| crystal | space group | case | theory | migration energy barrier [eV] |
|---|---|---|---|---|
| NiH2 | R-3m | Ni migration by the vacancy mechanism, charge: 2, path: the easiest | ML-HSE06 on a learned potential's paths | 1.4 |
| Na3InCr2S6 | C2/m | Cr_i diffusion, ion charge: 2, path: the easiest | ML-r2SCAN+rVV10 on a learned potential's paths | 1.2 |
| ScSb3S6 | F222 | Vac_S migration, ion charge: -2, path: the easiest | ML-HSE06 on a learned potential's paths | 0.7 |
| C10H9BrO3 | P2_1 | Vac_C migration, ion charge: 2, path: the easiest | ML-r2SCAN on a learned potential's paths | 0.9 |